At the ML-r2SCAN+rVV10 with HSE06 band edges level, a film of MgGeN2(010) (Pna21) on PtO2(100) (Pnnm) shows a ΔEv (film relative to the substrate) of -0.57 eV. According to ML-r²SCAN, amorphous SiO2/HfO2 with an oxide layer of Sn (remark: a learned potential made the glass; this method failed a lab check; the HfO2 is largely crystalline) has a threshold-voltage change (ΔVTH) of -0.016 V. At the ML-r²SCAN level, amorphous Zr46Ti24Si19Ge11 oxide (remark: a learned potential made the glass) shows an ε(0) of 16.4. At the ML-r²SCAN level, MoRh3 on c-BN(110) shows an energy per unit interface area of 4.03 J/m². According to ML-HSE06, monoclinic Sc4VGaO10 (C2/c, no. 15) has a G-modulus of 64 GPa. At the ML-HSE06 level, Pr_Na in orthorhombic RbNa2BO3 (Pmmn, no. 59) (remark: further charges may be stable; 4f levels left out) shows an ε(+1/0) − Ev of 4.65 eV. At the ML-r2SCAN+U level, rhombohedral ordered Pd2OBr0.5Cl1.5 (R3, no. 146) (temp. 300 K) shows a lattice thermal conductivity κl in the absence of isotopic disorder of 3.16 W/(m K). According to ML-r2SCAN+rVV10, orthorhombic NaAgAsPO2 (Pmma, no. 51) has an effective mass of a hole (m*h) of 0.68 mₑ. According to ML-r²SCAN, monoclinic ordered Ba0.5Ca0.5TiO3 (P21/m, no. 11) has a G-modulus of 85 GPa. According to ML-r²SCAN, a-SiO2/(Ac,Ce)Ox/a-HfO2 (interlayer with Ac:Ce = 50:50 and 3.6×10¹⁴ cations cm⁻²) (remark: a learned potential made the glass; this method failed a lab check; the HfO2 is largely crystalline) has a threshold-voltage change (ΔVTH) of -0.540 V. At the ML-r²SCAN level, trigonal In16Cu2P8S7 (P-3m1, no. 164) shows a bulk modulus of 53 GPa. At the ML-r2SCAN+rVV10 level, tetragonal KAl4Tl3Te6O2 (I-42d, no. 122) shows an αV/3 at 300 K of 15.9 ×10⁻⁶ K⁻¹. At the ML model of a dielectric-dependent hybrid + SOC level, NaNb0.5Sb0.5O3/CaHfO3 on Ca0.5Pb0.5SnO3(001) (remark: this method failed a lab check) shows a ΔEv (first layer relative to the second layer) of 0.09 eV. At the ML-r²SCAN level, the (110) surface plane of σ-Ta11Pt4 shows a specific surface energy of 2.82 J/m². At the ML-HSE06 + SOC level, In0.375Ga0.625As0.75P0.25/GaSb on Al0.8125Ga0.1875Sb(001) (remark: this method failed a lab check) shows a ΔEc (second layer relative to the first layer) of 0.71 eV. According to ML-r²SCAN, Ti2N (P-31m) has a resistivity ρ at 300 K of 37.6 μΩ-cm. At the ML-r2SCAN on a learned potential's paths level, Mg diffusion via vacancies in tetragonal Mg (I41/amd, no. 141) (path: the easiest) shows an activation barrier for hopping of 0.33 eV. At the ML-RPBE level, the (101) surface plane of tetragonal LuMn2FePtO9 (I41/a, no. 88) shows a nitrogen adsorption energy calculated with the RPBE functional of 1.42 eV. According to an ML model of the study of a defect (r2SCAN+rVV10, against HSE06's band edges), H_i in monoclinic ordered Sn0.5Ge0.5S (Pm, no. 6) (remark: further charges may be stable) has an E_f(defect) at EF = (EV + EC)/2 for the most favorable chemical potentials of 1.43 eV. At the ML-DD-RSH-CAM level, Rh on Cd's site in CdTe (P6422) (remark: further charges may be stable) shows an acceptor ionization energy (0/-1) of 1.02 eV. According to an ML model of the study of adsorption in HSE06+D4 (starting from r2SCAN+rVV10's structures), the (11-216) surface plane of hexagonal ordered W0.25Mo0.75Se2 (P-6m2, no. 187) has a H adsorption energy (HSE06+D4) of -0.80 eV. At the ML-r2SCAN+rVV10 level, GaV3Te8 (R3m) shows a bulk modulus of 31.8 GPa. At the ML-r2SCAN+rVV10 level, rhombohedral CsNaTlSb (R3m, no. 160) shows an effective mass of a hole (m*h) of 0.84 mₑ. According to ML-r²SCAN, Pt2Te3 on Si(110), with interfacial Be has an energy per unit interface area of 0.21 J/m².